Surrogate-model predictions

ML-predicted r2SCAN+rVV10 gives hexagonal Sr3GaN3(0001) grown on rhombohedral Ca2AsI(0001) a work of separation of 0.3 J/m².

ML-predicted r2SCAN+rVV10 predicts that cubic AuZn(100) grown on cubic MnS(100) (remark: this method failed a lab check: work of separation) has a work of separation of 1.12 J/m².

ML-predicted r2SCAN+rVV10 gives R-3m SrCN2(01-12) on I-42d ZnSnP2(100) a work of separation of 0.32 J/m².

ML-predicted r2SCAN+rVV10 gives cubic BaZrO3(110) grown on tetragonal BaHfN2(001) a work of separation of 0.61 J/m².

ML-predicted r2SCAN+rVV10 gives the Ag(111)/Mg-terminated cubic perovskite-structured KMgF3(001) interface (remark: this method failed a lab check: a work of adhesion's change between two substrates) a work of separation of 0.45 J/m².

ML-predicted r2SCAN+rVV10 gives trigonal Hf2N2S(0001) grown on rhombohedral In6WO12(12-3-1) a work of separation of 2.48 J/m².

ML-predicted r2SCAN+rVV10 gives 6H SiC(10-10) grown on monoclinic MnPS3(001) a work of separation of 0.95 J/m².

ML-predicted r2SCAN+rVV10 gives P-6m2 WC(10-10) on Pm-3m LaCd(110) a work of separation of 3.24 J/m².

ML-predicted r2SCAN+rVV10 gives P-6m2 MoP(10-10) on P-421c Pd4Se(001) a work of separation of 3.49 J/m².

ML-predicted r2SCAN+rVV10 gives tetragonal TaTe4(110) grown on trigonal Pr2O3(01-11) (remark: this method failed a lab check: work of separation) a work of separation of 0.68 J/m².

ML-predicted r2SCAN+rVV10 predicts that cubic ThRh3(110) grown on tetragonal CuAl2(110) has a work of separation of 4.86 J/m².

ML-predicted r2SCAN+rVV10 gives P4/mmm MnPt(110) on P-3m1 Ac2O3(0001) (remark: this method failed a lab check: work of separation) a work of separation of 1.61 J/m².

ML-predicted r2SCAN+rVV10 predicts that Pm-3m FeNi3(100) on Fm-3m MnSe(100) (remark: this method failed a lab check: work of separation) has a work of separation of 1.94 J/m².

ML-predicted r2SCAN+rVV10 predicts that cubic Ti3AlC(100) grown on rhombohedral Ba2NF(10-14) (remark: this method failed a lab check: work of separation) has a work of separation of 1.92 J/m².

ML-predicted r2SCAN+rVV10 predicts that tetragonal CoPt(001) grown on tetragonal Hf2Si(101) has a work of separation of 4.6 J/m².

ML-predicted r2SCAN+rVV10 gives hexagonal Hf(10-11) grown on hexagonal TaB2(10-11) a work of separation of 4.34 J/m².

ML-predicted r2SCAN+rVV10 predicts that tetragonal Y2BiO2(001) grown on hexagonal NdGa2(10-12) has a work of separation of 2.1 J/m².

ML-predicted r2SCAN+rVV10 predicts that monoclinic Ta6S(100) grown on orthorhombic Si2N2O(100) (remark: this method failed a lab check: work of separation) has a work of separation of 3.33 J/m².

ML-predicted r2SCAN+rVV10 predicts that hexagonal Ti2GaN(10-10) grown on hexagonal V2AlC(10-10) has a work of separation of 4.54 J/m².

ML-predicted r2SCAN+rVV10 gives orthorhombic Pt2Ge3(001) grown on cubic ZrC(100) a work of separation of 2.19 J/m².

ML-predicted r2SCAN+rVV10 gives hexagonal MoC(10-10) grown on tetragonal MgSiAs2(100) (remark: this method failed a lab check: work of separation) a work of separation of 2.04 J/m².

ML-predicted r2SCAN+rVV10 gives cubic MgAu(100) grown on cubic V3Si(100) a work of separation of 3.34 J/m².

ML-predicted r2SCAN+rVV10 predicts that hexagonal Mo2GaC(0001) grown on trigonal Co2AlSi2(0001) has a work of separation of 4.58 J/m².

ML-predicted r2SCAN+rVV10 predicts that orthorhombic IrSi(101) grown on cubic Rh(100) has a work of separation of 4.55 J/m².